an ML model of the study of adsorption in HSE06+D4 (starting from r2SCAN's structures) predicts that the (101̄3) surface plane of trigonal B₂Rh₃Ga [P3̄m1, #164] has a ΔE_ads(OH) at the HSE06-D4 level of -1.0 eV.
ML-RPBE gives the (310) surface plane of tetragonal intermetallic FeCoRhPt [I4̄m2, #119] a ΔE_N (RPBE) of 0.0 eV.
ML-r²SCAN predicts that the (010) surface plane of orthorhombic strontium tantalum oxide SrTa₂O₆ [Pbam, #55] has a NH₃ adsorption energy (r2SCAN) of -1.0 eV.
ML-r²SCAN gives the (010) surface of YIn2 [Cmmm] a CO adsorption energy (r2SCAN) of -1.3 eV.
ML-RPBE predicts that the (010) surface plane of orthorhombic cobalt nickel phosphide Co₅Ni₅P₈ [Imm2, #44] has a ΔE_H (RPBE) of -0.2 eV.
ML-r²SCAN gives the (213) surface of PdGaAl4 [I41/amd] a r2SCAN-calculated fluorine adsorption energy ΔE_F of -1.9 eV.
an ML model of the study of adsorption in HSE06+D4 (starting from r2SCAN's structures) gives the (112) surface plane of tetragonal intermetallic CaAgSn₃ [I4mm, #107] an adsorption energy of oxygen from HSE06 with the D4 dispersion correction of 0.0 eV.
ML-RPBE predicts that the (120) surface plane of orthorhombic zirconium titanium silicide ZrTiSi₂ [Pmn2₁, #31] has a ΔE_O (RPBE) of -1.4 eV.
ML-RPBE gives the (112̄0) surface plane of trigonal intermetallic Ir₃Au₂Bi [P3̄m1, #164] a ΔE_H (RPBE) of -0.5 eV.
ML-r²SCAN predicts that the (011) surface of YMnCo2Ni2 [Imm2] has a r2SCAN-calculated oxygen adsorption energy ΔE_O of -1.9 eV.
ML-r²SCAN gives the (321) surface of Sn4As3 [I-43d] an OOH adsorption energy (r2SCAN) of 3.3 eV.
ML-RPBE gives the (11-1) surface of Na2MgGeTe3Se [Cm] a CO adsorption energy (RPBE) of -0.3 eV.
ML-r²SCAN predicts that the (211) surface of TiAs8Pd7 [Fm-3m] has a r2SCAN-calculated hydrogen adsorption energy ΔE_H of -0.2 eV.
ML-RPBE predicts that the (001) surface of Sc2AlSi3 [Amm2] has a ΔE_N (RPBE) of -0.6 eV.
ML-r²SCAN predicts that the (110) surface plane of cubic intermetallic NiRh₃Cu₄Al₈ [Pm3̄m, #221] has a r2SCAN-calculated sulfur adsorption energy ΔE_S of -1.8 eV.
an ML model of the study of adsorption in HSE06 (starting from r2SCAN's structures) gives the (101̄0) surface plane of hexagonal Y₂SZr [P6₃/mmc, #194] an E_ads(S) from HSE06 of -3.7 eV.
an ML model of the study of adsorption in HSE06+D4 (starting from r2SCAN's structures) predicts that the (112̄0) surface plane of trigonal tantalum titanium manganese carbide Ta₄TiMn₉C₁₄ [P3m1, #156] has an adsorption energy of hydrogen from HSE06 with the D4 dispersion correction of -1.1 eV.
an ML model of the study of adsorption in HSE06 (starting from r2SCAN+rVV10's structures) predicts that the (101) surface of InTaSe3 [Pnma] has an adsorption energy E_ads of CO calculated with the HSE06 hybrid functional of -0.2 eV.
ML-BEEF-vdW, on RPBE's structures predicts that the (101̄4) surface plane of rhombohedral zirconium yttrium nitride ZrYN₂ [R3̄m, #166] has an adsorption energy ΔE_H calculated with the BEEF-vdW functional of 0.0 eV.
ML-r²SCAN gives the (111) surface plane of tetragonal intermetallic CrRhPt₂ [P4/mmm, #123] a r2SCAN-calculated hydrogen adsorption energy ΔE_H of -0.7 eV.
an ML model of the study of adsorption in HSE06 (starting from r2SCAN's structures) gives the (101̄4) surface plane of rhombohedral ZnZr₇C₄N₄ [R3m, #160] an E_ads(O) from HSE06 of -0.4 eV.
an ML model of the study of adsorption in HSE06 (starting from r2SCAN+rVV10's structures) gives the (111) surface of Y2FeSe4 [Fd-3m] an E_ads(O) from HSE06 of 0.2 eV.
ML-r²SCAN gives the (010) surface plane of orthorhombic zirconium boride Zr₅B₆ [Cmmm, #65] a r2SCAN-calculated hydrogen adsorption energy ΔE_H of -1.0 eV.
ML-RPBE gives the (110) surface plane of cubic intermetallic Mn₃Mo [Fm3̄m, #225] an OH adsorption energy (RPBE) of -1.0 eV.